ML-r2SCAN+rVV10 gives the (10-17) face of Li3SrAsSe [R-3m, No. 166] a surface energy of 0.63 J/m².
ML-PBEsol + spin-orbit coupling gives MgAuGa [I4/mmm] a phonon-limited resistivity at 300 K of 12.7 μΩ cm.